Neural-network predictions.

[ML-r²SCAN] MoTl on amorphous HfO2 (remark: a learned potential made the glass): W_sep (unrelaxed) = 0.54 J/m^2
[ML-r²SCAN] crystalline Ti3HfC4/amorphous ZrO2 stack (remark: a learned potential made the glass): W_sep (unrelaxed) = 1.99 J/m^2
[ML-r²SCAN] Ru3Bi/amorphous HfO2 stack, with 2 O/nm² at the interface (remark: a learned potential made the glass): W_sep (unrelaxed) = 1.25 J/m^2
[ML-r²SCAN] crystalline Pt3W/amorphous ZrO2 stack, with 4.5 O/nm² at the interface (remark: a learned potential made the glass): W_sep (unrelaxed) = 2.87 J/m^2